However they are worded, all statements below give machine-learned estimates of the named method's results, not calculations or measurements. Some random noise has been added.

For a system consisting of the 1NN complex of a single B vacancy with Au substituting for B in BAs (F-43m), the ML-estimated HSE06 neutral-pair binding energy is about 1.35 eV.
ML-estimated r2SCAN | the Au interstitial where PdTe meets Si(111) (remark: an idealized interface) | segregation energy (dopant energy at the best interface site minus that inside the semiconductor) | -1.79 eV
With ML-estimated HSE06, the pair binding energy (energy of the isolated neutral defects minus that of the neutral pair) for the Bi_P substitutional defect and a single O interstitial side by side in InP (F-43m) is 0.2 eV.
ML-estimated r2SCAN puts the segregation energy (final minus initial energy as the dopant leaves the semiconductor interior for the best interface site) for the Al_Si substitutional defect located at the Si(001)/Lu boundary (remark: an idealized interface) at -1.2 eV.
The ML-estimated HSE06 neutral-state binding energy for Ru at a site normally held by Ca with one C atom in place of a host F atom as its nearest neighbour in fluorite CaF2 is 8.4 eV.
Modelling interstitial N sitting between the NbIr (relaxed from COD 2310164) film and the SiGe(001) surface (remark: an idealized interface) with ML-estimated r2SCAN, one finds that the dopant segregation energy is -2.6 eV.
With the ML-estimated r2SCAN functional, the segregation energy per dopant atom for a single Zn atom replacing Si at the junction of NiSi and SiGe(001) (remark: an idealized interface) works out to about -1.16 eV.
Using ML-estimated HSE06, we find that the incremental interstitial binding energy for the complex formed when interstitial C joins a vacancy with one C on neighbouring lattice sites in Si (Fd-3m) (remark: all defects neutral) is 4.5 eV.
We report the ML-estimated HSE06 binding energy (neutral pair relative to its separate neutral parts, positive if bound) for a pair of adjacent defects in ZrSiO4 comprising Cd at a site normally held by Zr and one P atom in place of a host Si atom as 5.4 eV.
The interfacial segregation energy that ML-estimated r2SCAN assigns to interstitial Ru at the Si(111) face beneath a layer of Ta3Sn (remark: an idealized interface) is -2.9 eV.
